Estimates, from a fitted model

For each compound: ML-estimated elastic constant C11 [GPa]; ML-estimated rigidity modulus [gigapascals]; ML-estimated Debye temperature [K]
Cd4As2O = 110 25.6 194
Mn3B2 = 400 143 705
S0.95Se0.05 = 15 6.2 183
EuS0.99Te0.01 = 130 36.3 271
Na6CdF8 = 90 26.1 405
Hf2O7Yb2 = 340 97 449
SiAu = 150 37.7 233
HfZrW = 200 48.2 220
KFeCu3F10 = 90 26.1 337
Li8PbSe6 = 54 19.2 256
Sr2B2Pt5 = 210 51 236